# Surrogate-model predictions for materials that may not exist

When AlGaN2(000-1) contacted by PtPb4 is calculated with ML-r²SCAN, the specific interfacial energy is 1.98 J m⁻².

When LaPd3 on β-Ga2O3(010) is calculated with ML-r²SCAN, the specific interfacial energy is 0.02 J m⁻².

When TiSb2 on H-terminated diamond(001) is calculated with ML-r²SCAN, the specific interfacial energy is 1.00 J m⁻².

We ran ML-r²SCAN on BeTe(110) contacted by HfGe and found that its specific interfacial energy is 0.78 J m⁻².

When PtCoO2 on GaN(10-10) is calculated with ML-r²SCAN, the specific interfacial energy is -0.34 J m⁻².

We ran ML-r²SCAN on VZn3 on F-terminated diamond(110) and found that its specific interfacial energy is -3.58 J m⁻².

We ran ML-r²SCAN on 3C-SiC(100) contacted by WNi4 and found that its specific interfacial energy is 1.26 J m⁻².

When ZnO(10-10) contacted by MoIr3 is calculated with ML-r²SCAN, the specific interfacial energy is 2.37 J m⁻².

We ran ML-r²SCAN on Nb3Ir on CdTe(110) and found that its specific interfacial energy is 1.21 J m⁻².

We ran ML-r²SCAN on BP(110) contacted by LaPd3 and found that its specific interfacial energy is 1.09 J m⁻².

We ran ML-r²SCAN on Hf4CuSi4 on AlN(10-10) and found that its specific interfacial energy is 2.00 J m⁻².

We ran ML-r²SCAN on H-terminated diamond(100) contacted by LuSi and found that its specific interfacial energy is 1.67 J m⁻².

We ran ML-r²SCAN on GaAs(110) contacted by PdGe and found that its specific interfacial energy is 0.87 J m⁻².

When ZnO(10-10) contacted by ZrGa is calculated with ML-r²SCAN, the specific interfacial energy is -1.49 J m⁻².

When PtSn2 on InGaAs2(110) is calculated with ML-r²SCAN, the specific interfacial energy is 0.71 J m⁻².

We ran ML-r²SCAN on CdTe(110) contacted by Ni3B and found that its specific interfacial energy is 1.33 J m⁻².

When BP(110) contacted by RhPb2 is calculated with ML-r²SCAN, the specific interfacial energy is 1.42 J m⁻².

When Ge(100) contacted by Ta2Ni is calculated with ML-r²SCAN, the specific interfacial energy is 0.69 J m⁻².

We ran ML-r²SCAN on ZnSe(110) contacted by CaSi2 and found that its specific interfacial energy is -1.19 J m⁻².

When ZnS(110) contacted by Zr2Ni is calculated with ML-r²SCAN, the specific interfacial energy is -0.63 J m⁻².

When WGe2 on GaSb(001) is calculated with ML-r²SCAN, the specific interfacial energy is 1.26 J m⁻².

When GaSb(100) contacted by Tl is calculated with ML-r²SCAN, the specific interfacial energy is 0.45 J m⁻².

We ran ML-r²SCAN on Si(100) contacted by WC and found that its specific interfacial energy is 2.56 J m⁻².

When GaN(10-10) contacted by Zr2Cu is calculated with ML-r²SCAN, the specific interfacial energy is -0.92 J m⁻².

When CdSe(000-1) contacted by Ti5Ge3 is calculated with ML-r²SCAN, the specific interfacial energy is -0.07 J m⁻².

We ran ML-r²SCAN on N-terminated diamond(111) contacted by YSn3 and found that its specific interfacial energy is 3.62 J m⁻².

When N-terminated diamond(100) contacted by Al is calculated with ML-r²SCAN, the specific interfacial energy is 1.72 J m⁻².

We ran ML-r²SCAN on InAlAs2(110) contacted by Nb3Pb and found that its specific interfacial energy is 0.55 J m⁻².

We ran ML-r²SCAN on AlN(0001) contacted by La3S4 and found that its specific interfacial energy is 1.85 J m⁻².

We ran ML-r²SCAN on Si(110) contacted by Pt2Ga3 and found that its specific interfacial energy is 0.55 J m⁻².

When 4H-SiC(000-1) contacted by La4Rh3 is calculated with ML-r²SCAN, the specific interfacial energy is 1.30 J m⁻².

We ran ML-r²SCAN on AlN(000-1) contacted by α-FeSi2 and found that its specific interfacial energy is 1.70 J m⁻².